Output of a DFT surrogate for materials that may not exist

With ML-r2SCAN+U, we obtain for CuMgCoO4 (space group Imma) (at 300 K) a volumetric heat capacity at constant volume of 3.0 MJ/(m³ K). Calculations on VGeF6 (space group R-3) (at 300 K) with ML-r2SCAN+U yield a volumetric heat capacity at constant volume of 2.7 MJ/(m³ K). With ML-r2SCAN+rVV10, we obtain for Rb4Np2UPb2S9 (space group Fmm2) (at 300 K) a volumetric heat capacity at constant volume of 1.4 MJ/(m³ K). With ML-r2SCAN+rVV10, we obtain for Mg3BeZn4Te6Se2 (space group P-3) (at 300 K) a volumetric heat capacity at constant volume of 1.4 MJ/(m³ K). Calculations on Ag2Ni2TeO6 (space group C2/m) (at 300 K) with ML-r²SCAN yield a volumetric heat capacity at constant volume of 2.5 MJ/(m³ K). Calculations on Cu2HgSiTe2Al2 (space group Fmm2) (at 300 K) with ML-r2SCAN+rVV10 yield a volumetric heat capacity at constant volume of 1.6 MJ/(m³ K). Calculations on HgBeTe2 (space group Pnma) (at 300 K) with ML-r2SCAN+rVV10 yield a volumetric heat capacity at constant volume of 1.3 MJ/(m³ K). With ML-r2SCAN+U, we obtain for Ba4CuNi2O10 (space group C2/c) (at 300 K) a volumetric heat capacity at constant volume of 2.4 MJ/(m³ K). Calculations on AuBiF6 (space group R-3) (at 300 K) with ML-r2SCAN+U yield a volumetric heat capacity at constant volume of 2.2 MJ/(m³ K). Calculations on Ca4Al2Si2O11 (space group C2) (at 300 K) with ML-r²SCAN yield a volumetric heat capacity at constant volume of 2.7 MJ/(m³ K). With ML-r²SCAN, we obtain for K4Na2Ga2AsP3 (space group Ibam) (at 300 K) a volumetric heat capacity at constant volume of 1.5 MJ/(m³ K). Calculations on Ca3MgIn2Sn2Br12Cl2 (space group C2/m) (at 300 K) with ML-r2SCAN+rVV10 yield a volumetric heat capacity at constant volume of 1.2 MJ/(m³ K). Calculations on Y2MgSiO6 (space group P21) (at 300 K) with ML-r2SCAN+U yield a volumetric heat capacity at constant volume of 2.6 MJ/(m³ K). Calculations on CaInAlSe4 (space group Cm) (at 300 K) with ML-r²SCAN yield a volumetric heat capacity at constant volume of 1.4 MJ/(m³ K). Calculations on MgZn3Bi12Se13S9 (space group P-1) (at 300 K) with ML-r²SCAN yield a volumetric heat capacity at constant volume of 1.5 MJ/(m³ K). Calculations on Na4Li5(BO3)3 (space group C2/c) (at 300 K) with ML-r²SCAN yield a volumetric heat capacity at constant volume of 2.8 MJ/(m³ K).